Learned estimates of DFT results for real and hypothetical materials (not first-principles results):

[ML-r2SCAN meta-GGA] Fr2NaAl3F12 (R-3m): energy difference between the first and second conduction bands = 2.24 eV
[ML-r2SCAN meta-GGA] CsZrN7 (No. 19): energy difference between the first and second conduction bands = 0.01 eV
[ML-r2SCAN meta-GGA] Sr2(CN2)IF (Cm): energy difference between the first and second conduction bands = 0.61 eV
[ML-r²SCAN+rVV10] W3Br2Cl4O6 (No. 156): energy difference between the first and second conduction bands = 0.10 eV
[ML-r²SCAN+rVV10] Cs3BiCl6 (No. 15): energy difference between the first and second conduction bands = 0.05 eV
[ML-r²SCAN+rVV10] Cs2HgTe (No. 225): energy difference between the first and second conduction bands = 0.42 eV
[ML-r2SCAN meta-GGA] LiAuSe (No. 70): energy difference between the first and second conduction bands = 0.22 eV
[ML-r2SCAN meta-GGA] SrLa2SnO6 (No. 146): energy difference between the first and second conduction bands = 0.92 eV
[ML-r2SCAN meta-GGA] SrNdGaO4 (No. 19): energy difference between the first and second conduction bands = 0.26 eV
[ML-r2SCAN meta-GGA] Ag3BiS3 (No. 161): energy difference between the first and second conduction bands = 0.38 eV
[ML-r²SCAN+rVV10] C9H10I2O (No. 2): energy difference between the first and second conduction bands = 0.13 eV
[ML-r²SCAN+rVV10] Rb3La2Tl3Br12 (No. 31): energy difference between the first and second conduction bands = 0.00 eV
[ML-r2SCAN meta-GGA] CsAlMo2O8 (No. 15): energy difference between the first and second conduction bands = 0.03 eV
[ML-r2SCAN meta-GGA] K2ZnS2I2O13 (No. 12): energy difference between the first and second conduction bands = 0.36 eV
[ML-r2SCAN meta-GGA] CdSnSi2O6 (No. 43): energy difference between the first and second conduction bands = 0.48 eV
[ML-r2SCAN meta-GGA] AgKZrSe3 (Cmcm): energy difference between the first and second conduction bands = 0.01 eV
[ML-r²SCAN+rVV10] Si16H20S2 (No. 20): energy difference between the first and second conduction bands = 0.03 eV
[ML-r2SCAN meta-GGA] TlBiSi2O6 (No. 2): energy difference between the first and second conduction bands = 0.43 eV
[ML-r²SCAN+rVV10] PbS2 (No. 12): energy difference between the first and second conduction bands = 0.80 eV
[ML-r²SCAN+rVV10] CsRb5In4S9 (No. 137): energy difference between the first and second conduction bands = 0.41 eV
[ML-r2SCAN meta-GGA] Cs2Be9PtN6O12 (No. 5): energy difference between the first and second conduction bands = 0.14 eV
[ML-r2SCAN meta-GGA] NaSrBi5O9 (No. 14): energy difference between the first and second conduction bands = 0.07 eV
[ML-r2SCAN meta-GGA] Fr22Sc7AgF47 (No. 14): energy difference between the first and second conduction bands = 2.04 eV
[ML-r²SCAN+rVV10] C16H15BrO5 (No. 4): energy difference between the first and second conduction bands = 0.00 eV